We used a machine-learned model to estimate what the named method would give for every value below; these are not calculations or measurements. Some random noise has been added.

With surrogate HSE06, the neutral-pair binding energy for a single N atom replacing Ge as a nearest neighbour of Mo at an interstitial site in germanium is 3.2 eV.
When Si containing the Sc_i defect attached to a cluster of four N substituted next to a vacancy (remark: all defects neutral) is treated with surrogate HSE06, the binding energy of the added interstitial is about 1.8 eV.
In the case of the S interstitial at the interface that Si(110) forms with IrSi (remark: an idealized interface), the dopant segregation energy (positive if the dopant prefers the semiconductor interior to every interface site) from surrogate r2SCAN is about -1.7 eV.
In surrogate HSE06, the pairwise binding energy associated with a single Na interstitial paired with one Zn atom in an interstitial position at nearest-neighbour distance in rutile TiO2 (remark: all defects neutral) is 0.8 eV.
